Machine-learning estimates, not calculations

{"compound": "monoclinic ordered Hf0.5Zr0.5O2", "space_group": "Pc", "system": "carbon–silver complex (C_Hf–Ag_Hf), modeled as an ordered alloy", "method": "ML-HSE06", "association energy for neutral pair from neutral constituents (isolated defects minus complex) [eV]": 1.49}
{"compound": "zinc-blende GaAs", "space_group": "F-43m", "system": "Mn on Ga's site next to Na on Ga's site", "method": "surrogate HSE06", "association energy for (Mn_Ga–Na_Ga) (q = -3) from Mn_Ga (q = -1) + Na_Ga (q = -2) (isolated defects minus complex) [eV]": -0.54}